Calculated results with some random noise added

crystal, space group, system, functional, remark, result
YF3, Pnma, "H migration by the interstitial mechanism, orthorhombic, charge +1", approximate r2SCAN meta-GGA, -, migration barrier in the (0 1 0) plane 0.45 eV
boron arsenide, "F-43m, #216", "Cr_i migration, zinc-blende, q=+1, unpaired electrons: 5", approximate HSE06 hybrid DFT, -, migration barrier in all three dimensions 1.2 eV
ZnO, P63mc, "In migration by the interstitial mechanism, wurtzite, charge +3", approximate r2SCAN meta-GGA, "r2SCAN's barrier changed by +0.34 eV from the smaller supercell to the larger, so it may not be converged in the cell's size", migration barrier in the (0 0 1) plane 1.87 eV
aluminum arsenide, -, "aluminum-vacancy-assisted migration of aluminum-site gallium, q=-3", approximate HSE06 hybrid DFT, -, migration barrier in all three dimensions 2.19 eV
HZO, "Pc, #7", "Sb_i migration, ordered ferroelectric, q=+5", approximate HSE06 hybrid DFT, "The r2SCAN search in the smaller supercell gave a path whose top lies 0.3 eV above this path's highest saddle in that same cell; In r2SCAN the search met a form with two or more host atoms on other elements' sites, 2.4 eV under the path's top", migration barrier in the (0 1 0) plane 2.78 eV